{"formula": "Mg3VAl2Si3", "sg": "P-62m, No. 189", "xc": "ML-r2SCAN", "shear modulus [GPa]": 46.2}
{"formula": "PdPtRh", "sg": "F-43m, No. 216", "xc": "ML-r2SCAN", "shear modulus [GPa]": 83}
{"formula": "a-SiO2/a-HfO2 (oxide layer: 50% Hg + 50% Mg)", "xc": "ML-r2SCAN", "remark": "a learned potential made the glass; this method failed a lab check; the HfO2 is largely crystalline", "threshold shift [V]": -0.650}
{"formula": "Ag2CdGeTe3Se(110) slab", "sg": "Cm, No. 8", "xc": "ML-r2SCAN+rVV10", "surface energy [J/m²]": 0.42}
{"formula": "Rb2KInSb2", "sg": "Ibam", "case": "at 300 K", "xc": "ML-r2SCAN+rVV10", "isotopically pure lattice thermal conductivity [W/(m K)]": 0.79}
{"formula": "TlGaO3", "sg": "Pnma, No. 62", "xc": "ML-r2SCAN", "predicted band gap [eV]": 0.67}
{"formula": "barium magnesium tungstate (100) (Fm-3m)/silica(110) (I-42d) heterojunction", "xc": "ML-r2SCAN+rVV10 with HSE06 band edges", "valence offset (film less substrate) [eV]": 1.97}
{"formula": "lanthanum oxychloride (001)/lithium(110) interface", "xc": "ML-r2SCAN+rVV10", "remark": "this method failed a lab check", "work of separation [J/m²]": 0.38}
{"formula": "amorphous Si–Sc–O (30.8 at.% Si, 3 at.% Sc and 66.2 at.% O)", "xc": "ML-r2SCAN", "remark": "a learned potential made the glass", "formation energy [eV/atom]": -2.97}
{"formula": "LiCuHfSe3", "sg": "Pnma, No. 62", "case": "selenium vacancy", "xc": "ML-DD-RSH-CAM", "remark": "further charges may be stable", "transition level above valence band (+1/0) [eV]": 1.11}
{"formula": "amorphous Al–Te–Mg–O (16 at.% Al, 14 at.% Te, 9 at.% Mg and 61 at.% O)", "xc": "ML-r2SCAN", "remark": "a learned potential made the glass", "predicted gap with tail states [eV]": 2.98}
{"formula": "amorphous Si73Mg20Ta7 oxide", "xc": "ML-r2SCAN+rVV10", "remark": "a learned potential made the glass", "formation energy [eV/atom]": -2.96}